Approximate values from a learned model for real and hypothetical materials (not calculations):

Crystal, Symmetry, Case, Method, Result
Ca2Mg17, P63/mmc, -, ML-r²SCAN, unscreened free-electron (Drude) plasma energy 3.97 eV
Sb3AsSe6, P21/m, neutral Se vacancy, ML-r2SCAN+rVV10, net moment change per monovacancy (ΔM_vac) -0.002 μB
hexagonal Sr8AlGe3Ir8, P-62m, -, ML-r²SCAN, average elastic wave velocity vm 2.23 km s⁻¹
monoclinic PdInGa3, P21/m, -, ML-r²SCAN, stiffness coefficient c12 58 GPa
tetragonal Rb3TlCl4, I4/m, -, ML-r2SCAN+rVV10 shifted to the HSE06 gap, refractive index at 589 nm for light polarized along c 1.72
Mg5Cu6Al, Immm, -, ML-r²SCAN, small-sphere absorption in water over the 400–700 nm range 11.2 μm²/μm³
monoclinic SiTeSe4, C2/m, at 300 kelvin, ML-r2SCAN+rVV10, κ_lat (grain size 100 nm) 2.54 W m⁻¹ K⁻¹
tetragonal Sc6RuN4, I4/mmm, -, ML-PBEsol, crystal density 4.88 g/cc